| Crystal | Theory | Remark | Threshold shift [V] |
|---|---|---|---|
| amorphous SiO2/HfO2 interface with 3.6×10¹⁴ germanium atoms per cm² added as an oxide layer | ML-r2SCAN | a learned potential made the glass; this method failed a lab check; the HfO2 is largely crystalline | -0.060 |
| amorphous SiO2/HfO2 stack with an oxide layer whose cations are 75% thorium and 25% beryllium | ML-r2SCAN | a learned potential made the glass; this method failed a lab check; the HfO2 is largely crystalline | -0.318 |
| (Ta,W)Ox-inserted amorphous SiO2/HfO2 at a cation dose of 3.6×10¹⁴ cm⁻² (50% Ta, 50% W) | ML-r2SCAN | a learned potential made the glass; this method failed a lab check; the HfO2 is largely crystalline | -0.231 |
| amorphous SiO2/HfO2 stack with an oxide layer whose cations are 75% terbium and 25% gallium | ML-r2SCAN | a learned potential made the glass; this method failed a lab check; the HfO2 is largely crystalline | -0.321 |
| amorphous SiO2/HfO2 stack with an oxide layer whose cations are 75% strontium and 25% mercury | ML-r2SCAN | a learned potential made the glass; this method failed a lab check; the HfO2 is largely crystalline | -1.199 |
| amorphous SiO2/HfO2 with an oxide layer of 75% Ga and 25% Pr | ML-r2SCAN | a learned potential made the glass; this method failed a lab check; the HfO2 is largely crystalline | -0.135 |
| amorphous SiO2/HfO2 stack with an oxide layer whose cations are 50% polonium and 50% thorium | ML-r2SCAN | a learned potential made the glass; this method failed a lab check; the HfO2 is largely crystalline | -0.785 |
| amorphous SiO2/HfO2 with an oxide layer of 75% C and 25% Tm | ML-r2SCAN | a learned potential made the glass; this method failed a lab check; the HfO2 is largely crystalline | -0.463 |
| amorphous SiO2/HfO2 with an oxide layer of 50% Ag and 50% Ti | ML-r2SCAN | a learned potential made the glass; this method failed a lab check; the HfO2 is largely crystalline | -0.639 |
| amorphous SiO2/HfO2 stack with an oxide layer whose cations are 50% silver and 50% barium | ML-r2SCAN | a learned potential made the glass; this method failed a lab check; the HfO2 is largely crystalline | -1.222 |
| amorphous SiO2/HfO2 stack with an oxide layer whose cations are 75% promethium and 25% lanthanum | ML-r2SCAN | a learned potential made the glass; this method failed a lab check; the HfO2 is largely crystalline | -0.580 |
| amorphous SiO2/HfO2 stack with an oxide layer whose cations are 75% barium and 25% tellurium | ML-r2SCAN | a learned potential made the glass; this method failed a lab check; the HfO2 is largely crystalline | -1.191 |
| amorphous SiO2/HfO2 stack with an oxide layer whose cations are 75% vanadium and 25% bismuth | ML-r2SCAN | a learned potential made the glass; this method failed a lab check; the HfO2 is largely crystalline | -0.370 |
| amorphous SiO2/HfO2 stack with an oxide layer whose cations are 75% lanthanum and 25% gadolinium | ML-r2SCAN | a learned potential made the glass; this method failed a lab check; the HfO2 is largely crystalline | -0.608 |
| amorphous SiO2/HfO2 stack with an oxide layer whose cations are 75% beryllium and 25% niobium | ML-r2SCAN | a learned potential made the glass; this method failed a lab check; the HfO2 is largely crystalline | 0.086 |
| amorphous SiO2/HfO2 stack with an oxide layer whose cations are 75% uranium and 25% boron | ML-r2SCAN | a learned potential made the glass; this method failed a lab check; the HfO2 is largely crystalline | -0.277 |
| (Ag,Tl)Ox-inserted amorphous SiO2/HfO2 at a cation dose of 3.6×10¹⁴ cm⁻² (50% Ag, 50% Tl) | ML-r2SCAN | a learned potential made the glass; this method failed a lab check; the HfO2 is largely crystalline | -1.009 |
| amorphous SiO2/HfO2 stack with an oxide layer whose cations are 75% holmium and 25% beryllium | ML-r2SCAN | a learned potential made the glass; this method failed a lab check; the HfO2 is largely crystalline | -0.279 |
| amorphous SiO2/HfO2 stack with an oxide layer whose cations are 75% tantalum and 25% samarium | ML-r2SCAN | a learned potential made the glass; this method failed a lab check; the HfO2 is largely crystalline | -0.194 |
| amorphous SiO2/HfO2 stack with an oxide layer whose cations are 75% aluminum and 25% magnesium | ML-r2SCAN | a learned potential made the glass; this method failed a lab check; the HfO2 is largely crystalline | 0.013 |
| amorphous SiO2/HfO2 with an oxide layer of 75% Cs and 25% Zr | ML-r2SCAN | a learned potential made the glass; this method failed a lab check; the HfO2 is largely crystalline | -1.700 |
| amorphous SiO2/HfO2 with an oxide layer of 75% Y and 25% Sr | ML-r2SCAN | a learned potential made the glass; this method failed a lab check; the HfO2 is largely crystalline | -0.636 |
| amorphous SiO2/HfO2 stack with an oxide layer whose cations are 75% silver and 25% cerium | ML-r2SCAN | a learned potential made the glass; this method failed a lab check; the HfO2 is largely crystalline | -0.783 |
| amorphous SiO2/HfO2 interface with 3.6×10¹⁴ uranium atoms per cm² added as an oxide layer | ML-r2SCAN | a learned potential made the glass; this method failed a lab check; the HfO2 is largely crystalline | -0.257 |